A fitted model's guesses for real and hypothetical materials

Calculations on amorphous Si₆₄N₃₁H₅ (mass density 2.236 g cm⁻³) with ML-r²SCAN (remark: a learned potential made the glass) yield a dielectric constant κ (static) of 12.
With ML-r²SCAN, we obtain for amorphous 52.7In₂O₃·33.6ZnO·13.7HfO₂ (remark: a learned potential made the glass) a dielectric constant κ (static) of 16.
With ML-r²SCAN, we obtain for amorphous Si₀.₇₅Hf₀.₁₃Ca₀.₁₂O₁.₁₆₆N₀.₄₇₆ (remark: a learned potential made the glass) a dielectric constant κ (static) of 8.
Calculations on amorphous 21.2Ga₂O₃·30.3GeO₂·25.5WO₃·23ZnO with ML-r²SCAN (remark: a learned potential made the glass) yield a dielectric constant κ (static) of 10.
Calculations on amorphous 40SnO₂·28.6GeO₂·14.3In₂O₃·17.1ZnO with ML-r²SCAN (remark: a learned potential made the glass) yield a dielectric constant κ (static) of 13.
Calculations on amorphous 54.4ZrO₂·34.4SnO₂·11.1In₂O₃ with ML-r²SCAN (remark: a learned potential made the glass) yield a dielectric constant κ (static) of 19.
With ML-r²SCAN, we obtain for amorphous Ga54Hf27Mo11Si8 oxide (remark: a learned potential made the glass) a dielectric constant κ (static) of 13.
With ML-r²SCAN, we obtain for amorphous 70HfO₂·15SiO₂·15TeO₂ (remark: a learned potential made the glass) a dielectric constant κ (static) of 15.